Estimated by a model fitted to DFT

{"formula": "α-Al2O3", "case": "complex of a single Ca atom replacing Al and Hf occupying one Al site at nearest-neighbour separation", "xc": "ML-predicted HSE06", "complex binding energy, Ca_Al(-1) + Hf_Al(+1) → Ca_Al–Hf_Al(0) [eV]": 0.72}